ML-r2SCAN gives Rb2SiO2N2H4 in P21/c an electronic part of the relative permittivity (ε_el) of 2.56.

ML-r2SCAN gives Al with Tl in solid solution (700 K) a free energy change per solute atom on segregation from the bulk to grain boundaries of -0.75 eV.

ML-r2SCAN predicts that Sr on O-terminated diamond(001) has an interfacial energy γ of -4.73 J/m2.

ML-r²SCAN+rVV10 on a learned potential's paths predicts that P diffusion via vacancies in Sn4PdP2 in P2/m (path: the easiest) has a migration barrier of 1.02 eV.

ML-r²SCAN+rVV10 predicts that 1L-GaSe supported on Ga(010) has an unrelaxed work of adhesion of 0.27 J/m2.

ML-r²SCAN and r²SCAN+rVV10 gives ZrSnTe4 in Cmc21 a static dielectric constant κ of 17.1.

ML-r2SCAN predicts that In2Zr3Sc3 in Pmmm has a predicted band-gap energy of 0.00 eV.

ML-r²SCAN+rVV10 gives Ho2S3(131) in Fddd (remark: 4f levels left out) an IP of 5.69 eV.

ML-r2SCAN predicts that Cu with Tc in solid solution (400 K) has a free energy change per solute atom on segregation from the bulk to grain boundaries of -0.31 eV.

ML-r²SCAN+rVV10 with HSE06 band edges predicts that the NiGe(001)/tetragonal PbTiO3(100) interface (remark: this method failed a lab check) has a Schottky barrier Φ_n of 0.48 eV.

ML-r²SCAN+rVV10 with HSE06 band edges predicts that Fd-3m SrPd2(111) on R-3m KNdTe2(0001) (remark: this method failed a lab check; 4f levels left out) has a Schottky barrier Φ_n of 0.03 eV.

ML-r2SCAN predicts that GaReV6 in F4132 has an unscreened plasma frequency of 2.53 eV.

ML-HSE06 predicts that Cs12Ca6Po3Se5O10 in C2/m has a predicted band-gap energy of 2.02 eV.

an ML model of a dielectric-dependent hybrid+SOC predicts that AgTaO3/KTaO3 on LaScO3(001) (remark: this method failed a lab check) has a conduction band offset E_c(KTaO3) − E_c(AgTaO3) of -0.09 eV.

ML-r²SCAN+rVV10 gives a Tl(0001) coating on delafossite-type PtCoO2(11−20) (remark: this method failed a lab check) a work of separation W_sep of 1.60 J/m2.

ML-r2SCAN gives the interface between Ca3Ag and a-HfO2 (remark: a learned potential made the glass; this method failed a lab check) an effective workfunction Φ_eff of 3.25 eV.

ML-r²SCAN+rVV10 with HSE06 band edges gives P42/mnm V8N(100) on I4/mmm La2O2Te(101) (remark: this method failed a lab check) a Schottky barrier Φ_n of 0.55 eV.

ML-r2SCAN predicts that the interface between crystalline Mo3Ta and a-SiO2 (remark: a learned potential made the glass; this method failed a lab check) has an effective workfunction Φ_eff of 4.14 eV.

ML-r²SCAN+rVV10 gives AmRbTe4 in P4/nbm a formation energy of -0.99 eV/atom.

ML-r2SCAN predicts that IrCrZnS6 in P42nm has a predicted band-gap energy of 0.00 eV.

ML-r²SCAN+rVV10 predicts that C6H18MnN4Se3Sn in P-1 has a conduction-band effective mass of 1.75 m0.

an ML model of a dielectric-dependent hybrid+SOC gives the CaSnO3/Ba0.5Sr0.5Hf0.75Ti0.25O3 heterojunction on SrTiO3(001) (remark: this method failed a lab check) a conduction band offset E_c(Ba0.5Sr0.5Hf0.75Ti0.25O3) − E_c(CaSnO3) of 0.08 eV.

an ML model of a learned potential predicts that non-crystalline Si0.93Mg0.07O1.93 has a mass per unit volume of 2.21 g/cm^3.

ML-r2SCAN predicts that RbKSb2H2F6 in P-1 has a static dielectric constant κ of 6.38.

ML-r2SCAN predicts that Ca3GeH2 in Cmcm has a predicted band-gap energy of 0.58 eV.

ML-r²SCAN+rVV10 predicts that Ca2SiO4(100) on WSe2(0001), fit 2 (remark: this method failed a lab check) has a work of separation W_sep of 0.36 J/m2.

ML-r2SCAN gives SnCrAgSe4 in Imma an effective hole mass of 0.81 m0.

ML-r²SCAN+rVV10 with HSE06 band edges predicts that a TiN(001) coating on A-type sesquioxide-type La2O3(0001) has a Schottky barrier Φ_n of 1.27 eV.

ML-r2SCAN gives MoCu5O4 in P21/c a predicted band-gap energy of 0.00 eV.

ML-HSE06 predicts that Rb vacancy in RbLiSO4 in Cc (remark: further charges may be stable) has an acceptor ionization energy (-/0) of 0.79 eV.

ML-HSE06+SOC predicts that the MgS0.4375Se0.3125Te0.25/InxAl1−xP (x = 0.75) heterojunction on GaAs(001) (remark: this method failed a lab check) has a valence band offset E_v(MgS0.4375Se0.3125Te0.25) − E_v(In0.75Al0.25P) of -0.53 eV.

ML-r²SCAN+rVV10 with HSE06 band edges gives Pa-3 RuSe2(100) on Fm-3m KCl(100) a valence band offset E_v(RuSe2) − E_v(KCl) of 2.24 eV.